ML-r2SCAN+rVV10 shifted to the HSE06 gap predicts that Li4Cl3Br (Pmn21, No. 31) has a maximum theoretical PV efficiency for a 0.5-micrometer-thick absorber (direct absorption only) of 0 %. ML-r2SCAN+rVV10 shifted to the HSE06 gap predicts that C23H29O4Ta (P1) has a maximum theoretical PV efficiency for a 0.5-micrometer-thick absorber (direct absorption only) of 0 %. ML-r2SCAN+rVV10 shifted to the HSE06 gap gives C8H18CdNO2SZn (P-1, No. 2) a maximum theoretical PV efficiency for a 0.5-micrometer-thick absorber (direct absorption only) of 0 %. ML-r2SCAN shifted to the HSE06 gap gives KHgF3 (Pc, No. 7) a maximum theoretical PV efficiency for a 0.5-micrometer-thick absorber (direct absorption only) of 0 %. ML-r2SCAN+rVV10 shifted to the HSE06 gap predicts that CsKPuSe3 (Cmcm) has a maximum theoretical PV efficiency for a 0.5-micrometer-thick absorber (direct absorption only) of 26 %. ML-r2SCAN shifted to the HSE06 gap predicts that SrCu2SiS4 (I222, No. 23) has a maximum theoretical PV efficiency for a 0.5-micrometer-thick absorber (direct absorption only) of 5 %. ML-r2SCAN shifted to the HSE06 gap predicts that CsGaTe2 (P63mc, No. 186) has a maximum theoretical PV efficiency for a 0.5-micrometer-thick absorber (direct absorption only) of 18 %. ML-r2SCAN+rVV10 shifted to the HSE06 gap gives Cs3CaSn2Br9 (Ima2, No. 46) a maximum theoretical PV efficiency for a 0.5-micrometer-thick absorber (direct absorption only) of 26 %. ML-r2SCAN shifted to the HSE06 gap predicts that Sr4CdF10 (R-3m) has a maximum theoretical PV efficiency for a 0.5-micrometer-thick absorber (direct absorption only) of 0 %. ML-r2SCAN shifted to the HSE06 gap with spin–orbit coupling predicts that RbSn2P5O15 (Pc) has a maximum theoretical PV efficiency for a 0.5-micrometer-thick absorber (direct absorption only) of 0 %. ML-r2SCAN shifted to the HSE06 gap predicts that Sr2PuO2(AsO4)2 (P21) has a maximum theoretical PV efficiency for a 0.5-micrometer-thick absorber (direct absorption only) of 1 %. ML-r2SCAN+U shifted to the HSE06 gap gives HfTi2O6 (C2/m) a maximum theoretical PV efficiency for a 0.5-micrometer-thick absorber (direct absorption only) of 0 %. ML-r2SCAN+rVV10 shifted to the HSE06 gap gives Cu2Ca2BiAsO (P21, No. 4) a maximum theoretical PV efficiency for a 0.5-micrometer-thick absorber (direct absorption only) of 16 %. ML-r2SCAN+rVV10 shifted to the HSE06 gap predicts that C8H16Cl2O6 (P21/c, No. 14) has a maximum theoretical PV efficiency for a 0.5-micrometer-thick absorber (direct absorption only) of 0 %. ML-r2SCAN+rVV10 shifted to the HSE06 gap gives C10H2F4 (P21/c, No. 14) a maximum theoretical PV efficiency for a 0.5-micrometer-thick absorber (direct absorption only) of 0 %. ML-r2SCAN shifted to the HSE06 gap predicts that Gd3GaAsSeO7 (R-3) has a maximum theoretical PV efficiency for a 0.5-micrometer-thick absorber (direct absorption only) of 6 %. ML-r2SCAN+rVV10 shifted to the HSE06 gap predicts that BaAg2GeSeS3 (Cm, No. 8) has a maximum theoretical PV efficiency for a 0.5-micrometer-thick absorber (direct absorption only) of 6 %. ML-r2SCAN+rVV10 shifted to the HSE06 gap predicts that Mg14H16CuF8O10 (P-1) has a maximum theoretical PV efficiency for a 0.5-micrometer-thick absorber (direct absorption only) of 0 %. ML-r2SCAN+rVV10 shifted to the HSE06 gap gives Tl2Ba(SeO4)2 (R-3m, No. 166) a maximum theoretical PV efficiency for a 0.5-micrometer-thick absorber (direct absorption only) of 0 %. ML-r2SCAN shifted to the HSE06 gap gives Y3Al4CdO13 (P3, No. 143) a maximum theoretical PV efficiency for a 0.5-micrometer-thick absorber (direct absorption only) of 15 %. ML-r2SCAN shifted to the HSE06 gap predicts that Ba3P14 (P21/c) has a maximum theoretical PV efficiency for a 0.5-micrometer-thick absorber (direct absorption only) of 11 %. ML-r2SCAN shifted to the HSE06 gap gives CaBiV2O6 (R3) a maximum theoretical PV efficiency for a 0.5-micrometer-thick absorber (direct absorption only) of 25 %. ML-r2SCAN+rVV10 shifted to the HSE06 gap gives C17H15BrB2O3 (P-1, No. 2) a maximum theoretical PV efficiency for a 0.5-micrometer-thick absorber (direct absorption only) of 0 %. ML-r2SCAN shifted to the HSE06 gap gives Rb3B6H12Se4Br (P63mc, No. 186) a maximum theoretical PV efficiency for a 0.5-micrometer-thick absorber (direct absorption only) of 0 %.